Q: What does ML-r²SCAN give for monoclinic Ac₂PaPuN₆ (P2₁/c)?
A: The hole mass is 1.35 m_e.

Task: estimate the ML-r2SCAN+rVV10 result for monoclinic BaTeI₄ (C2/m).
Answer: hole mass 1.51 m_e

Q: What does ML-r2SCAN+rVV10 give for HgGaSCl (P3m1)?
A: The hole mass is 0.62 m_e.

Task: estimate the ML-r2SCAN+rVV10 result for NaCdAg2SnBr17 (P212121).
Answer: hole mass 6.2 m_e

Q: What does ML-r²SCAN give for monoclinic PrOF (P2₁/c)?
A: The hole mass is 2.86 m_e.

Q: What does ML-r2SCAN+rVV10 give for tetragonal Tl₄Ir₂OF₁₀ (I4/mmm)?
A: The hole mass is 5.0 m_e.

Q: What does ML-r2SCAN+U+rVV10 give for triclinic Zn₃F₈ (P1)?
A: The hole mass is 6.1 m_e.

Task: estimate the ML-r²SCAN result for triclinic FrK₇Cd₃₂P₂₄ (P-1).
Answer: hole mass 0.91 m_e

Q: What does ML-r²SCAN give for hexagonal Sr₃Co(CN)₃ (P6₃/m)?
A: The hole mass is 4.1 m_e.

Task: estimate the ML-r2SCAN+rVV10 result for orthorhombic C₈H₇BF₃Ag (Pca2₁).
Answer: hole mass 3.3 m_e

Q: What does ML-r²SCAN give for rhombohedral ZrLiS₃ (R-3)?
A: The hole mass is 1.33 m_e.

Task: estimate the ML-r2SCAN+U result for trigonal MnPtSeO₆ (P-31c).
Answer: hole mass 5.2 m_e

Task: estimate the ML-r2SCAN+U result for monoclinic BaMn(TaO₄)₂ (C2/m).
Answer: hole mass 2.93 m_e

Q: What does ML-r²SCAN give for rhombohedral Ba₂SrCa₆Te₃O₁₈ (R-3)?
A: The hole mass is 5.7 m_e.

Task: estimate the ML-r2SCAN+rVV10 result for tetragonal Li₂InGaTe₄ (I-4).
Answer: hole mass 0.64 m_e

Task: estimate the ML-r2SCAN+rVV10 result for NaW3S7 (P1).
Answer: hole mass 1.87 m_e